Machine-learning estimates, not calculations

Calculations on rhombohedral BaTiO₃(112̄0) on a KMgF₃(110) substrate with ML-r2SCAN+rVV10 yield a work of separation of 2.24 J/m².
With ML-r2SCAN+rVV10, we obtain for BiF₃(100) on an Y₂GeO₅(101̄) substrate a work of separation of 1.46 J/m².